Output of a DFT surrogate for real and hypothetical materials (not simulated directly):

Crystal & Space group & Method & Remark & Result \\
\hline
Ga$_3$Ir$_2$Mg & Cmmm, orthorhombic & ML-r²SCAN & - & bulk modulus 149 GPa \\
amorphous Nb89Bi11 oxide & - & ML-r2SCAN with HSE06's shift & a learned potential made the glass; this method failed a lab check & estimated Tauc gap 4.04 eV \\